ML estimates for materials that may not exist:

We ran ML-r2SCAN+rVV10 on Ga2BAsSe3 [Cm] and found that its conduction-band effective mass is 0.208 m_e.
When Mg2ZnTeSe2 [P21] is calculated with ML-r2SCAN+rVV10, the conduction-band effective mass is 0.197 m_e.
When Ca2Cu2Ge3Te2Se9S [C2/m] is calculated with ML-r2SCAN+rVV10, the conduction-band effective mass is 0.45 m_e.
When tetragonal Ca6SnTe7Rh2O29 [No. 139] is calculated with ML-r²SCAN, the conduction-band effective mass is 0.80 m_e.